# Neural-network predictions for real and hypothetical materials (not first-principles results)

According to ML-DFT (r2SCAN), V_Hf⁰ in rhombohedral TiHf₆Pb₇Ge₇ (space group R3) (Hf-rich limit) has a defect formation enthalpy ΔH_f of 2.2 eV.
At the ML-DFT (r2SCAN) level, V_As⁰ in tetragonal zinc germanium arsenide (ZnGeAs₂) (space group I4̄2d) (As-rich limit) shows a defect formation enthalpy ΔH_f of 2.3 eV.
At the ML-DFT (r2SCAN) level, V_O⁰ in orthorhombic AcYO₃ (space group Ibca) (O-rich limit) shows a defect formation enthalpy ΔH_f of 6.7 eV.
According to ML-DFT (r2SCAN), a neutral W vacancy in W3Ir5 (space group Cmmm) (W-rich) has a defect formation enthalpy ΔH_f of 2.1 eV.
At the ML-DFT (r2SCAN) level, a neutral Y vacancy in Y2Zn6Ge3 (space group P-62m) (Y-rich) shows a defect formation enthalpy ΔH_f of 2.9 eV.
According to ML-DFT (r2SCAN), V_Cu⁰ in hexagonal Zr₅Cu₄ (space group P6₃/mcm) (Cu-rich limit) has a defect formation enthalpy ΔH_f of 1.2 eV.
At the ML-DFT (r2SCAN) level, V_N⁰ in cubic ScTiN₂ (space group Fd3̄m) (N-rich limit) shows a defect formation enthalpy ΔH_f of 3.9 eV.
According to ML-DFT (r2SCAN), V_Zn⁰ in monoclinic Zn₄Si₅ (space group P2₁/m) (Zn-rich limit) has a defect formation enthalpy ΔH_f of 0.9 eV.
According to ML-r²SCAN+rVV10, V_Hg⁰ in orthorhombic HgSbS₂ (space group Pnma) (Hg-rich limit) has a defect formation enthalpy ΔH_f of 1.1 eV.
According to ML-DFT (r2SCAN), V_In⁰ in monoclinic Ba₆IrIn (space group C2/m) (In-rich limit) has a defect formation enthalpy ΔH_f of 1.1 eV.
According to ML-DFT (r2SCAN), V_Y⁰ in monoclinic Y₅Co₂ (space group C2/c) (Y-rich limit) has a defect formation enthalpy ΔH_f of 2.1 eV.
At the ML-r²SCAN+rVV10 level, V_S⁰ in trigonal Ba₇Al₂S₉ (space group P312) (S-rich limit) shows a defect formation enthalpy ΔH_f of 4.6 eV.
At the ML-DFT (r2SCAN) level, V_Sr⁰ in orthorhombic strontium orthotitanate (Sr₂TiO₄) (space group Pnma) (Sr-rich limit) shows a defect formation enthalpy ΔH_f of 10.1 eV.
According to ML-DFT (r2SCAN), V_N⁰ in Z-phase CrNbN (N-rich limit) has a defect formation enthalpy ΔH_f of 3.1 eV.
At the ML-DFT (r2SCAN) level, a neutral O vacancy in Ba4Y2Cu7O15 (space group Cmmm) (O-rich) shows a defect formation enthalpy ΔH_f of 1.3 eV.
At the ML-DFT (r2SCAN) level, a neutral O vacancy in Ba3Si2O7 (space group I4/mmm) (O-rich) shows a defect formation enthalpy ΔH_f of 5.7 eV.
According to ML-DFT (r2SCAN), V_Sc⁰ in cubic Sc₃GaB (space group Pm3̄m) (Sc-rich limit) has a defect formation enthalpy ΔH_f of 2.8 eV.
At the ML-DFT (r2SCAN) level, a neutral Ge vacancy in Ni8GeSn7 (space group P-1) (Ge-rich) shows a defect formation enthalpy ΔH_f of 1.9 eV.
At the ML-DFT (r2SCAN) level, V_Sc⁰ in monoclinic Sc₂Se₂Te (space group C2/m) (Sc-rich limit) shows a defect formation enthalpy ΔH_f of 5.9 eV.
At the ML-DFT (r2SCAN) level, V_Rb⁰ in triclinic Rb₆Ac₂ZrO₈ (space group P1) (Rb-rich limit) shows a defect formation enthalpy ΔH_f of 2.5 eV.
According to ML-DFT (r2SCAN), a neutral Ge vacancy in Ge5F12 (space group P21/c) (Ge-rich) has a defect formation enthalpy ΔH_f of 3.6 eV.
According to ML-DFT (r2SCAN), V_Zn⁰ in monoclinic Au₃Zn₅ (space group C2/m) (Zn-rich limit) has a defect formation enthalpy ΔH_f of 0.2 eV.
At the ML-DFT (r2SCAN) level, a neutral Mn vacancy in Zr5Mn2C3 (space group R-3m) (Mn-rich) shows a defect formation enthalpy ΔH_f of 1.3 eV.
According to ML-DFT (r2SCAN), V_N⁰ in monoclinic Sr₃TlN (space group C2/m) (N-rich limit) has a defect formation enthalpy ΔH_f of 1.5 eV.
At the ML-DFT (r2SCAN) level, V_N⁰ in rhombohedral Eu₇Hf₃Hg₂Ru₇N₉ (space group R3̄m) (N-rich limit) shows a defect formation enthalpy ΔH_f of 2.5 eV.
According to ML-DFT (r2SCAN), V_Zr⁰ in orthorhombic Zr₃Fe (space group Pnma) (Zr-rich limit) has a defect formation enthalpy ΔH_f of 2.6 eV.
According to ML-DFT (r2SCAN), V_Ba⁰ in monoclinic Ba₂Pd₂Al₃ (space group C2/m) (Ba-rich limit) has a defect formation enthalpy ΔH_f of 1.8 eV.
At the ML-r²SCAN+rVV10 level, V_Er⁰ in orthorhombic Er₂RhPd₃ (space group Fddd) (Er-rich limit) shows a defect formation enthalpy ΔH_f of 4.3 eV.
According to ML-DFT (r2SCAN), a neutral Pa vacancy in Pa2RuO6 (space group C2/m) (Pa-rich) has a defect formation enthalpy ΔH_f of 8.9 eV.
At the ML-r²SCAN+U level, a neutral H vacancy in KV(HPC3)2 (space group Cmc21) (H-rich) shows a defect formation enthalpy ΔH_f of 1.5 eV.
At the ML-DFT (r2SCAN) level, V_Cr⁰ in tetragonal Cr₃Pt₂N₂ (space group I4/mmm) (Cr-rich limit) shows a defect formation enthalpy ΔH_f of 1.9 eV.
According to ML-r²SCAN+U, V_O⁰ in rhombohedral Li₂BaZn₆Ti₆O₂₀ (space group R3̄) (O-rich limit) has a defect formation enthalpy ΔH_f of 4.9 eV.